{"compound": "TlRbSiSeS2", "space_group": "C2/m, No. 12", "method": "ML-r2SCAN+rVV10", "energy of formation [eV per atom]": -0.96}
{"compound": "Hf8O2N3", "space_group": "C2/m", "method": "ML-HSE06 hybrid DFT", "estimated band gap [eV]": 0.00}
{"compound": "Bi2GeAsTe6", "space_group": "P3m1, No. 156", "system": "(01-14) slab", "method": "ML-r2SCAN+rVV10", "surface energy [J/m²]": 0.35}
{"compound": "Al3W2Ge", "space_group": "P1, No. 1", "system": "neutral vacant W site, W-rich growth conditions", "method": "ML-r2SCAN meta-GGA", "defect formation energy [eV]": 1.64}
{"compound": "MoCdTe2", "space_group": "R-3c, No. 167", "method": "ML-r2SCAN+rVV10", "shear modulus [GPa]": 18.7}
{"compound": "Ni(100)/1L PtTe2", "method": "ML-r2SCAN+rVV10 with HSE06 band edges", "remark": "this method failed a lab check", "electron barrier [eV]": 0.99}
{"compound": "CaTiO3(001) (Pnma)/BaSrTi2O6(100) (I4mm) [perovskite (110)] heterojunction", "method": "ML-r2SCAN+rVV10 with HSE06 band edges", "valence offset (film less substrate) [eV]": -0.44}
{"compound": "film of ReTa on ZrO2", "method": "ML-r2SCAN meta-GGA", "remark": "a learned potential made the glass", "unrelaxed work of separation [J/m²]": 3.64}
{"compound": "InAs0.5P0.5/Ge on InP(001)", "method": "ML-HSE06 + SOC", "remark": "this method failed a lab check", "electron barrier from the first layer into the second [eV]": 0.03}
{"compound": "palladium (Pd)", "system": "dilute Ag solute", "method": "ML-r2SCAN meta-GGA", "heat of solution from its element [eV]": -0.01}
{"compound": "Ni-Al-Si glass (39 at.% Al and 12 at.% Si, balance Ni)", "method": "ML-r2SCAN meta-GGA", "remark": "a learned potential made the glass; the modulus is about 15% above a fully relaxed glass's", "Young's modulus [GPa]": 143}
{"compound": "Al2In2CuF15", "space_group": "P-1, No. 2", "system": "vacant Al site, growth conditions giving the lowest defect formation energy", "method": "ML-r2SCAN with HSE06 band edges", "remark": "further charges may be stable", "formation energy with Fermi level in mid gap [eV]": 5.80}
{"compound": "Mo2FeTlO8", "space_group": "Pnma, No. 62", "method": "ML-r2SCAN+U", "remark": "without LO-TO splitting", "top optical phonon [cm⁻¹]": 995}
{"compound": "YSb(100) (Fm-3m) on top of PtGe(011) (Pnma)", "method": "ML-r2SCAN+rVV10", "remark": "this method failed a lab check", "work of separation [J/m²]": 1.21}
{"compound": "GaInO3", "space_group": "R-3, No. 148", "system": "Sn-on-Ga substitution", "method": "ML-HSE06 hybrid DFT", "remark": "further charges may be stable", "transition level above valence band (+1/0) [eV]": 3.41}
{"compound": "aluminum yttrium titanium oxide glass (Y/(Al+Y+Ti) = 0.27, Ti/(Al+Y+Ti) = 0.2)", "method": "ML-r2SCAN meta-GGA", "remark": "a learned potential made the glass", "static dielectric constant": 14.5}
{"compound": "S-Te-Mn glass (26 at.% Te and 24 at.% Mn, balance S)", "method": "ML-r2SCAN+rVV10", "remark": "a learned potential made the glass", "density [g/cm³]": 4.27}
{"compound": "cesium tetratitanate (Cs2Ti4O9)", "space_group": "P-1, No. 2", "system": "(01-1) slab", "method": "ML-r2SCAN meta-GGA", "ionization potential [eV]": 5.01}
{"compound": "InCdCa", "space_group": "C2/m, No. 12", "method": "ML-r2SCAN meta-GGA", "resistivity at 300 K [μΩ cm]": 23.8}
{"compound": "Zn10Mg2Ca3Sr9", "space_group": "Amm2, No. 38", "method": "ML-r2SCAN meta-GGA", "energy of formation [eV per atom]": -0.16}
{"compound": "Ge0.96875Sn0.03125/In0.3125Ga0.6875As0.125P0.8125Sb0.0625 on GaAs(001)", "method": "ML-HSE06 + SOC", "remark": "this method failed a lab check", "electron barrier from the first layer into the second [eV]": 0.23}
{"compound": "Zr3DyN2", "space_group": "P21/c, No. 14", "method": "ML-r2SCAN meta-GGA", "bulk modulus [GPa]": 142}
{"compound": "P21/c ZrO2(110) on P-43m Cu3VSe4(100), fit 2", "method": "ML-r2SCAN+rVV10 with HSE06 band edges", "valence offset (film less substrate) [eV]": -1.91}
{"compound": "film of Pt3Re on ZrO2", "method": "ML-r2SCAN meta-GGA", "remark": "a learned potential made the glass; this method failed a lab check", "effective work function [eV]": 4.83}